Machine-learning estimates, not calculations

[estimated r²SCAN+rVV10] HfRu (111)/platinum manganese (001) stack: work of separation = 4.15 J/m²
[estimated r²SCAN+rVV10] Pm-3m TbMg(100) on Fm-3m CaSe(100) (remark: this method failed a lab check: work of separation): work of separation = 0.96 J/m²
[estimated r²SCAN+rVV10] copper germanide (100)/RbYS2 (10-14) stack (remark: this method failed a lab check: work of separation): work of separation = 0.64 J/m²
[estimated r²SCAN+rVV10] silicon triboride (100)/potassium zinc fluoride (100) stack: work of separation = 1.97 J/m²
[estimated r²SCAN+rVV10] indium phosphide (110)/bismuth indate (100) stack: work of separation = 1.22 J/m²
[estimated r²SCAN+rVV10] P63/mmc AuSn(10-10) on Cmcm BaPd(010): work of separation = 1.53 J/m²
[estimated r²SCAN+rVV10] sodium (111)/ZrPtGe (101) stack: work of separation = 1.42 J/m²
[estimated r²SCAN+rVV10] ScPt (110)/aluminum arsenide (110) stack (remark: this method failed a lab check: work of separation): work of separation = 1.85 J/m²
[estimated r²SCAN+rVV10] chromium (100)/gold (110) stack: work of separation = 3.6 J/m²
[estimated r²SCAN+rVV10] SrTl (111)/thorium mononitride (111) stack: work of separation = 1.7 J/m²
[estimated r²SCAN+rVV10] hexagonal cadmium sulfide (0001)A/aluminum arsenide (111)A stack: work of separation = 1.41 J/m²
[estimated r²SCAN+rVV10] Ti2GaN (0001)/Ba4Ta2O9 (0001) stack (remark: this method failed a lab check: work of separation): work of separation = 0.49 J/m²